Machine-learning estimates, not calculations

film of Zr2Si(101) on Ar(111)
functional: ML-predicted r2SCAN+rVV10
remark: this method failed a lab check: work of separation
work of separation: 0.18 J/m²

film of BaMg2P2(0001) on Cs2PtCl6(111)
functional: ML-predicted r2SCAN+rVV10
work of separation: 0.66 J/m²

film of ZrNi3(10-11) on Ba2ZnAs2(110)
functional: ML-predicted r2SCAN+rVV10
remark: this method failed a lab check: work of separation
work of separation: 1.59 J/m²

film of Ag2SO4(011) on Cu2O(110)
functional: ML-predicted r2SCAN+rVV10
work of separation: 1.5 J/m²

film of TiSe(10-10) on AuSn(10-11)
functional: ML-predicted r2SCAN+rVV10
work of separation: 1.1 J/m²

film of ZrSe2(0001) on Rb2Te(111)
functional: ML-predicted r2SCAN+rVV10
work of separation: 0.26 J/m²

film of ZnWO4(010) on CaZn2P2(0001)
functional: ML-predicted r2SCAN+rVV10
work of separation: 0.52 J/m²

I4/mmm TaNi2(112) on Ccce AuSn4(010)
functional: ML-predicted r2SCAN+rVV10
work of separation: 2.78 J/m²

film of HfTe3(001) on CoPt(101)
functional: ML-predicted r2SCAN+rVV10
work of separation: 1.26 J/m²

film of Zr(0001) on SrCN2(11-20)
functional: ML-predicted r2SCAN+rVV10
remark: this method failed a lab check: work of separation
work of separation: 1.52 J/m²

film of Li3PO4(100) on TlF3(010)
functional: ML-predicted r2SCAN+rVV10
work of separation: 0.82 J/m²

film of AlB2(10-11) on Ca2PI(0001)
functional: ML-predicted r2SCAN+rVV10
remark: this method failed a lab check: work of separation
work of separation: 0.25 J/m²

film of cubic ZnS(111)A on Li3As(0001)
functional: ML-predicted r2SCAN+rVV10
work of separation: 0.97 J/m²

film of TiAl(101) on TiTc(111)
functional: ML-predicted r2SCAN+rVV10
work of separation: 4.18 J/m²

film of NiGe(011) on TbAs(100)
functional: ML-predicted r2SCAN+rVV10
work of separation: 1.34 J/m²

film of Ta2GaC(0001) on PrH2(111)
functional: ML-predicted r2SCAN+rVV10
work of separation: 2.7 J/m²

film of Sb2Se3(100) on ZrMo2O8(001)
functional: ML-predicted r2SCAN+rVV10
work of separation: 0.27 J/m²

film of Mo3Si(100) on LaSn3(111)
functional: ML-predicted r2SCAN+rVV10
work of separation: 2.72 J/m²

film of V3Si(110) on ScS(100)
functional: ML-predicted r2SCAN+rVV10
work of separation: 2.2 J/m²

Fddd Ag2SO4(011) on Pnma Sb2Se3(100)
functional: ML-predicted r2SCAN+rVV10
work of separation: 0.48 J/m²

film of YSF(0001) on TlErS2(0001)
functional: ML-predicted r2SCAN+rVV10
work of separation: 0.42 J/m²

film of NbAs(001) on AlInAs2(112) [zincblende (110)]
functional: ML-predicted r2SCAN+rVV10
remark: this method failed a lab check: work of separation
work of separation: 2.48 J/m²

Ti(0001) on Sn-ended Ti2SnC(0001) (211 MAX structure)
functional: ML-predicted r2SCAN+rVV10
remark: this method has passed no lab check, and failed one on pairs that react
work of separation: 3.6 J/m²

film of Cs(100) on AuSn(10-10)
functional: ML-predicted r2SCAN+rVV10
work of separation: 1.06 J/m²